orthorhombic lanthanum nickel gold nitride (La₅NiAu₂N) in Cmc2₁ was studied in ML-r²SCAN, where its v_F,rms equals 2.14 ×10⁵ m/s.
Within ML-r²SCAN, monoclinic intermetallic Zr₂FePd₈ in C2/m is found to have a v_F,rms of 3.38 ×10⁵ m/s.
Mn6OF11 in Amm2 was studied in ML-r²SCAN+U, where its v_F,rms equals 1.45 ×10⁵ m/s.
Within ML-r²SCAN, Bi3SbAs2 in Cm is found to have a v_F,rms of 5.92 ×10⁵ m/s.
hexagonal titanium iridium silicide (TiIrSi) in P6̄2m was studied in ML-r²SCAN, where its v_F,rms equals 2.16 ×10⁵ m/s.
Within ML-r²SCAN+rVV10, tetragonal Si₅SnS₂ in I4/mmm is found to have a v_F,rms of 6.02 ×10⁵ m/s.
Within ML-r²SCAN, tetragonal yttrium copper indium germanide (Y₂Cu₄InGe₃) in P4̄m2 is found to have a v_F,rms of 6.94 ×10⁵ m/s.
Within ML-r²SCAN, Ca3HfPt8 in R3m is found to have a v_F,rms of 4.14 ×10⁵ m/s.